# Values estimated by a neural network for possibly hypothetical materials (not calculations)

## KNbO3/CaZr0.25Ti0.75O3 on LaAl0.5Y0.5O3(001)
an ML model of a dielectric-dependent hybrid with spin–orbit coupling results
remark: this method failed a lab check
ΔE_c (CaZr0.25Ti0.75O3 relative to KNbO3): 0.9 eV

## β-Al1.5In0.25Ga0.25O3/β-AlGaO3 on β-In0.25Ga1.75O3(010)
an ML model of a dielectric-dependent hybrid with spin–orbit coupling results
remark: this method failed a lab check
ΔE_c (β-AlGaO3 relative to β-Al1.5In0.25Ga0.25O3): 0.1 eV

## β-Al0.5Ga1.5O3/β-Al0.5In0.5GaO3 on β-AlGaO3(−201)
an ML model of a dielectric-dependent hybrid with spin–orbit coupling results
remark: this method failed a lab check
ΔE_c (β-Al0.5In0.5GaO3 relative to β-Al0.5Ga1.5O3): -0.4 eV

## PbHfO3/AgNbO3 heterojunction, pseudomorphic on BaSnO3(001)
an ML model of a dielectric-dependent hybrid with spin–orbit coupling results
remark: this method failed a lab check
ΔE_c (AgNbO3 relative to PbHfO3): -1.2 eV

## PbGeO3/Ag0.5Na0.5TaO3 heterojunction, pseudomorphic on Ba0.5Pb0.5Hf0.75Ge0.25O3(001)
an ML model of a dielectric-dependent hybrid with spin–orbit coupling results
remark: this method failed a lab check
ΔE_c (Na0.5Ag0.5TaO3 relative to PbGeO3): 2.1 eV

## LaGaO3/CaZr0.5Ti0.5O3 on K0.5Na0.5Ta0.25Nb0.75O3(001)
an ML model of a dielectric-dependent hybrid with spin–orbit coupling results
remark: this method failed a lab check
ΔE_c (CaZr0.5Ti0.5O3 relative to LaGaO3): -1.0 eV

## PbTi0.25Zr0.75O3/BiAlO3 heterojunction, pseudomorphic on LaSc0.75In0.25O3(001)
an ML model of a dielectric-dependent hybrid with spin–orbit coupling results
remark: this method failed a lab check
ΔE_c (BiAlO3 relative to PbZr0.75Ti0.25O3): -0.8 eV

## CaSnO3/BiYO3 heterojunction, pseudomorphic on SrHf0.75Ti0.25O3(001)
an ML model of a dielectric-dependent hybrid with spin–orbit coupling results
remark: this method failed a lab check
ΔE_c (BiYO3 relative to CaSnO3): 0.9 eV

## BiLuO3/CaSnO3 heterojunction, pseudomorphic on CaHfO3(001)
an ML model of a dielectric-dependent hybrid with spin–orbit coupling results
remark: this method failed a lab check
ΔE_c (CaSnO3 relative to BiLuO3): -0.7 eV

## KNbO3/YLuO3 heterojunction, pseudomorphic on LaLuO3(001)
an ML model of a dielectric-dependent hybrid with spin–orbit coupling results
remark: this method failed a lab check
ΔE_c (YLuO3 relative to KNbO3): 3.6 eV

## LaInO3/NaSbO3 heterojunction, pseudomorphic on PbTiO3(001)
an ML model of a dielectric-dependent hybrid with spin–orbit coupling results
remark: this method failed a lab check
ΔE_c (NaSbO3 relative to LaInO3): -2.9 eV

## NaSbO3/BaSnO3 on SrTiO3(001)
an ML model of a dielectric-dependent hybrid with spin–orbit coupling results
remark: this method failed a lab check
ΔE_c (BaSnO3 relative to NaSbO3): 0.7 eV

## CaSnO3/Ba0.5Pb0.5Zr0.75Ti0.25O3 heterojunction, pseudomorphic on CaTiO3(001)
an ML model of a dielectric-dependent hybrid with spin–orbit coupling results
remark: this method failed a lab check
ΔE_c (Ba0.5Pb0.5Zr0.75Ti0.25O3 relative to CaSnO3): -0.4 eV

## SrZrO3/LaLu0.5Al0.5O3 heterojunction, pseudomorphic on BaTiO3(001)
an ML model of a dielectric-dependent hybrid with spin–orbit coupling results
remark: this method failed a lab check
ΔE_c (LaAl0.5Lu0.5O3 relative to SrZrO3): 1.3 eV

## β-Al0.5In0.25Ga1.25O3/β-Al1.25Ga0.75O3 on β-Al0.75Ga1.25O3(010)
an ML model of a dielectric-dependent hybrid with spin–orbit coupling results
remark: this method failed a lab check
ΔE_c (β-Al1.25Ga0.75O3 relative to β-Al0.5In0.25Ga1.25O3): 1.2 eV

## Ba0.5Pb0.5Hf0.25Sn0.75O3/KTaO3 heterojunction, pseudomorphic on Sr0.5Pb0.5Sn0.75Ti0.25O3(001)
an ML model of a dielectric-dependent hybrid with spin–orbit coupling results
remark: this method failed a lab check
ΔE_c (KTaO3 relative to Ba0.5Pb0.5Hf0.25Sn0.75O3): -0.8 eV

## LaGaO3/AgNbO3 heterojunction, pseudomorphic on LSAT(001)
an ML model of a dielectric-dependent hybrid with spin–orbit coupling results
remark: this method failed a lab check
ΔE_c (AgNbO3 relative to LaGaO3): -2.7 eV

## Ba0.5Sr0.5Zr0.75Ti0.25O3/Pb0.5Sr0.5SnO3 heterojunction, pseudomorphic on SrTiO3(001)
an ML model of a dielectric-dependent hybrid with spin–orbit coupling results
remark: this method failed a lab check
ΔE_c (Sr0.5Pb0.5SnO3 relative to Ba0.5Sr0.5Zr0.75Ti0.25O3): -0.4 eV

## β-In0.5Al0.5GaO3/β-Ga2O3 heterojunction, pseudomorphic on β-Al0.25Ga1.75O3(001)
an ML model of a dielectric-dependent hybrid with spin–orbit coupling results
remark: this method failed a lab check
ΔE_c (β-Ga2O3 relative to β-Al0.5In0.5GaO3): 0.1 eV

## Ba0.5Ca0.5Zr0.75Ge0.25O3/Ag0.5K0.5NbO3 heterojunction, pseudomorphic on KTaO3(001)
an ML model of a dielectric-dependent hybrid with spin–orbit coupling results
remark: this method failed a lab check
ΔE_c (K0.5Ag0.5NbO3 relative to Ba0.5Ca0.5Zr0.75Ge0.25O3): -2.5 eV

## β-AlGaO3/β-Al0.5In0.25Ga1.25O3 heterojunction, pseudomorphic on β-Al1.25In0.25Ga0.5O3(010)
an ML model of a dielectric-dependent hybrid with spin–orbit coupling results
remark: this method failed a lab check
ΔE_c (β-Al0.5In0.25Ga1.25O3 relative to β-AlGaO3): -0.9 eV

## YInO3/Pb0.5Ba0.5HfO3 heterojunction, pseudomorphic on Ba0.5Pb0.5HfO3(001)
an ML model of a dielectric-dependent hybrid with spin–orbit coupling results
remark: this method failed a lab check
ΔE_c (Ba0.5Pb0.5HfO3 relative to YInO3): 0.1 eV

## KTa0.75Nb0.25O3/NaNbO3 on BaTiO3(001)
an ML model of a dielectric-dependent hybrid with spin–orbit coupling results
remark: this method failed a lab check
ΔE_c (NaNbO3 relative to KTa0.75Nb0.25O3): -0.2 eV

## NaTa0.25Sb0.75O3/KTaO3 on SrTiO3(001)
an ML model of a dielectric-dependent hybrid with spin–orbit coupling results
remark: this method failed a lab check
ΔE_c (KTaO3 relative to NaTa0.25Sb0.75O3): -0.1 eV